* ordered MgTe0.5Se0.5 (space group P3m1): ML-HSE06 electronic permittivity 4.64
* Sr2B2O5 (space group P1): ML-r2SCAN electronic permittivity 2.67
* K4MnMo2H2O10 (space group P-1): ML-r2SCAN electronic permittivity by r2SCAN 2.90
* GdAsO3 (space group R-3): ML-r2SCAN electronic permittivity 3.67
* Na7LuAl6O14 (sodium lutetium aluminum oxide) (space group Pnma): ML-HSE06 electronic permittivity 2.57
* HgZn2Te3 (space group Cc): ML-HSE06 electronic permittivity 8.4
* BOF (space group P4122): ML-r2SCAN electronic permittivity by r2SCAN 2.04
* NbRhCuGa (space group F-43m): ML-r2SCAN and HSE06 electronic permittivity 23.6
* AgTl4InAl4Ge5O20 (space group P-4): ML-HSE06 electronic permittivity 3.04
* RbSrSiO3(OH) (space group P21): ML-HSE06 electronic permittivity 2.59
* MgCo3S4 (magnesium cobalt sulfide) (space group I-42m): ML-r2SCANh electronic permittivity 6.00
* ZrGaMoPWO12 (space group Fdd2): ML-r2SCAN electronic permittivity 3.43